Surrogate-model predictions

Task: estimate the ML-predicted r2SCAN+rVV10 result for the TmOI (001)/monoclinic Ga₂O₃ (100) interface.
Answer: work of separation 0.27 J/m2

Task: estimate the ML-predicted r2SCAN+rVV10 result for the ZrTe₂ (0001)/CdAs₂O₆ (10-10) interface (remark: this method failed a lab check: work of separation).
Answer: work of separation 0.35 J/m2

Task: estimate the ML-predicted r2SCAN+rVV10 result for the Al (100)/Pd (100) interface.
Answer: work of separation 5.6 J/m2

Q: What does ML-predicted r2SCAN+rVV10 give for P63/mmc Sr(0001) on Pnma PtGe(011)?
A: The work of separation is 2.21 J/m2.

Q: What does ML-predicted r2SCAN+rVV10 give for Pnma PbBr2(001) on P-3m1 Mg3Sb2(10-11)?
A: The work of separation is 0.55 J/m2.

Task: estimate the ML-predicted r2SCAN+rVV10 result for R-3c InF3(10-14) on Cc Cu2SiS3(010).
Answer: work of separation 1.34 J/m2

Task: estimate the ML-predicted r2SCAN+rVV10 result for Pm-3m SmRh(110) on Pnnm FeSe2(101) (remark: this method failed a lab check: work of separation).
Answer: work of separation 2.13 J/m2

Q: What does ML-predicted r2SCAN+rVV10 give for the NiB (110)/cubic C (110) interface (remark: this method failed a lab check: work of separation)?
A: The work of separation is 4.33 J/m2.